Estimates from a network trained on simulations for real and hypothetical materials (not simulated directly).

monolayer GaTe on Ru(11-20) was studied in ML-r2SCAN+rVV10, where its unrelaxed work of separation equals 2.28 J/m². Within ML-PBEsol, SrMo3O6 (0001) [P-62m] is found to have a work function of 1.75 eV. Within ML-r2SCANh, Li2GeS3 [Cc] is found to have an electronic permittivity of 4.22. Within ML-RPBE, LuTaSi (1 0 1) [Pnma] is found to have an adsorption energy of O by RPBE of -3.01 eV. Within ML-HSE06 + SOC, AlGaP (Al fraction 0.6875)/In0.75Al0.25As0.5P0.5, pseudomorphic on In0.5Ga0.5P(001) (remark: this method failed a lab check) is found to have an electron barrier from the first layer into the second of 0.12 eV. The (001) surface of CeDyO3 [Pnma] was studied in ML-r2SCAN, where its surface energy equals 1.13 J/m2. Within ML-r2SCAN, Ti2Co3Ni [P-6c2] is found to have a predicted band gap of 0.00 eV. LaLuH6 (11-20) [R-3m] was studied in ML-r2SCAN, where its ionization energy equals 5.10 eV. amorphous Al0.6Hf0.4O1.074N0.418 was studied in ML-r2SCAN with HSE06's shift (remark: a learned potential made the glass; this method failed a lab check), where its predicted Tauc gap equals 4.20 eV. Within ML-r2SCAN+rVV10, cubic CsBr(110) on rhombohedral BiI3(01-12) (remark: this method failed a lab check) is found to have a work of separation of 0.25 J/m². NaH2AsO4 [Pna21] was studied in ML-r2SCAN, where its electronic permittivity equals 2.43. Within ML-r2SCAN, amorphous Co72Nb28 (remark: a learned potential made the glass; the modulus is about 15% above a fully relaxed glass's) is found to have a Young's modulus of 156 GPa. Within ML-r2SCAN+D3, amorphous Ge24Si12Sb6S34Te24 (remark: a learned potential made the glass) is found to have a formation energy of -0.21 eV/atom. Within ML-r2SCAN with hybrid band edges, Si0.8Ge0.2O1.71N0.19 deposited on Si (remark: a learned potential made the glass; this method failed a lab check) is found to have an electron barrier of 2.26 eV. A neutral lanthanum vacancy defect in LaPd4Ge [Cmmm] (at the La-rich extreme) was studied in ML-r2SCAN, where its formation energy equals 4.47 eV. Pt3Fe on amorphous ZrO2 was studied in ML-r2SCAN (remark: a learned potential made the glass), where its unrelaxed work of separation equals 1.67 J/m².